These calculated values have been blurred a little, so none is exact

hexagonal La₂O₃ in P3̄m1, C_O center | approximate HSE | transition level below conduction band (0/-1) 2.07 eV
monoclinic ZrO2 in P21/c, Hf on Zr's site next to Ti on Zr's site | approximate HSE | transition level above valence band (-1/-2) 5.04 eV
HfZrO₄ (hafnium zirconium oxide) in Pc, C_O–Y_Hf center, an ordered alloy | approximate HSE | binding energy (positive if they attract) (C_O(+2) + Y_Hf(-1) → C_O–Y_Hf(+1)) 0.63 eV
zinc blende GaP, hafnium–vacancy pair moving on the gallium sublattice, q=-2 | approximate HSE | migration barrier (in all three dimensions) 2.04 eV
monoclinic HfO₂, La_Hf–Mg_Hf center | approximate HSE (remark: the host may rearrange around La_Hf–Mg_Hf(+2); the host may rearrange around La_Hf(+2); the host may rearrange around Mg_Hf(+2)) | binding energy (positive if they attract) (Fermi level at the host's own trapped hole's level) 0.8 eV
diamond-cubic Ge in Fd3̄m, Ga_Ge–V_Ge center | approximate HSE | binding energy (positive if they attract) (Ga_Ge(-1) + v_Ge(-2) → Ga_Ge–v_Ge(-3)) 0.31 eV
zinc blende GaAs in F4̄3m, As_Ga–Mg_Ga center | approximate HSE | transition level above valence band (+1/0) 0.86 eV
cubic BAs, V_As–V_B center | approximate HSE (remark: v_As–v_B(-2) can rearrange into a lower defect; v_As–v_B can rearrange into a lower defect) | transition level above valence band (-2/-3) 2.43 eV
wurtzite ZnO, Mg_Zn–Mg_Zn center | approximate HSE | binding energy (positive if they attract) (Mg_Zn(0) + Mg_Zn(0) → Mg_Zn–Mg_Zn(0)) -0.28 eV
bixbyite Sc₂O₃, interstitial sulfur (Sᵢ) diffusion, q=-2 | approximate r²SCAN (remark: In r2SCAN a form with the displaced host atom further from the guest, or the host further rearranged, lies up to 1.1 eV below the lowest compact form) | migration barrier (in all three dimensions) 1.88 eV
MgO (magnesium oxide) in Fm3̄m, N_O–Na_Mg center | approximate HSE | transition level above valence band (+3/0) 0.71 eV
Y2O3 in Ia-3, He migration by the interstitial mechanism, bixbyite, charge 0 | approximate r²SCAN | migration barrier (in all three dimensions) 1.14 eV
alpha-Al2O3 in R-3c, F on O's site next to a vacancy of Al | approximate HSE | transition level above valence band (0/-1) 1.49 eV
InGaZnO₄ (indium gallium zinc oxide) in P2/m, Li_Zn–N_O center, an ordered alloy | approximate HSE | transition level below conduction band (-1/-2) 0.27 eV
ZrSiO₄ in I4₁/amd, P_Si–Y_Zr center | approximate HSE | binding energy (positive if they attract) (P_Si(-1) + Y_Zr(-1) → P_Si–Y_Zr(-2)) -0.18 eV
beta-Ga₂O₃, In_Ga–Ti_Ga center | approximate HSE | transition level above valence band (+1/0) 4.16 eV